These calculated values have been blurred a little, so none is exact.

The approximate HSE06 number for the E_mig along [1 0 0] of B migration by the interstitial mechanism in HfZrO4 (Pc, ordered ferroelectric, charge +3) is about 1.3 eV.
In approximate r2SCAN, the E_mig along [0 0 1] associated with Sn migration by the interstitial mechanism in SiO2 (P3221, α-quartz, charge 0) (remark: r2SCAN's barrier changed by +0.57 eV from the smaller supercell to the larger, so it may not be converged in the cell's size; The lowest form's or the saddle's largest moves, in the smaller cell and then in HSE06, add up to over 0.8 Å, so HSE06's value is less sure) is about 1.10 eV.
The approximate r2SCAN number for the E_mig along [0 1 0] of He diffusing interstitially in monoclinic Ga2O3 (C2/m, β-phase, q=0) is about 0.9 eV.
The approximate HSE06 number for the 3D migration barrier of Ca diffusing interstitially in cubic ZnTe (F-43m, zinc-blende, q=+2) is 1.44 eV.
The approximate HSE06 result for the E_mig along [0 0 1] of Sn migration by the interstitial mechanism in HfSiO4 (I41/amd, zircon-type, charge 0) (remark: The lowest form's or the saddle's largest moves, in the smaller cell and then in HSE06, add up to over 0.8 Å, so HSE06's value is less sure) is about 0.40 eV.
In approximate r2SCAN, the 3D migration barrier associated with Cl diffusing interstitially in cubic BN (F-43m, zinc-blende, q=+1) is about 2.98 eV.
The entry for S diffusing interstitially in cubic SiGe (F-43m, ordered zinc-blende, q=0) (remark: The program warned of excitonic_instability at the lowest form or on the highest hop, so an electronic state may not be the lowest; At the highest saddle the closed shell isn't the lowest electronic state) records the approximate r2SCAN 3D migration barrier as about 2.1 eV.
According to approximate r2SCAN, the 3D migration barrier for Ar diffusing interstitially in cubic ZnS (F-43m, zinc-blende, q=0) (remark: The lowest form's or the saddle's largest moves, in the smaller cell and then in HSE06, add up to over 0.8 Å, so HSE06's value is less sure) equals 0.4 eV.
When Au diffusing interstitially in cubic BAs (F-43m, zinc-blende, q=+1) is treated with approximate HSE06, the 3D migration barrier is 0.62 eV.
Approximate r2SCAN puts the 3D migration barrier for B diffusing interstitially in cubic Si (Fd-3m, diamond-cubic, q=-1) at about 0.9 eV.
The approximate r2SCAN functional places the 3D migration barrier for diffusion of the Zn_Ga-Vac_Ga complex in cubic GaAs (F-43m, zinc-blende, q=-4) (remark: The guest and the vacancy have formal charges of one sign, so they may repel, and be kept together only by the definition) at about 1.89 eV.
At the approximate HSE06 level, the migration energy barrier E_m parallel to the (0 0 1) plane for Ag diffusing interstitially in hexagonal BN (P6_3/mmc, hexagonal, q=0, unpaired electrons: 1) is 0.2 eV.
In the case of diffusion of the P_Si-Vac_Si complex in hexagonal SiC (P6_3mc, 4H, q=-2, unpaired electrons: 1), the migration energy barrier E_m parallel to the (0 0 1) plane from approximate r2SCAN is 3.24 eV.
The entry for H diffusing interstitially in hexagonal BN (P6_3/mmc, hexagonal, q=+1) records the approximate r2SCAN migration energy barrier E_m parallel to the (0 0 1) plane as 1.04 eV.
For Hf diffusing interstitially in trigonal GeO2 (P3_121, α-quartz, q=+4), approximate HSE06 gives the E_mig along [0 0 1] as 1.11 eV.
Approximate HSE06 | Fe migration by the interstitial mechanism in Sc2O3 (Ia-3, bixbyite, charge +3, unpaired electrons: 5) | 3D migration barrier | about 1.69 eV
